{"formula": "ordered SBr0.75Cl0.25", "sg": "P2_1/c, #14", "xc": "ML-r2SCAN+rVV10", "energy spacing of the two uppermost valence bands [eV]": 0.002}
{"formula": "Sr2Nb3Al", "sg": "R-3m, #166", "xc": "ML-r²SCAN", "Im ε_inter at ħω = 3 eV": 11.6}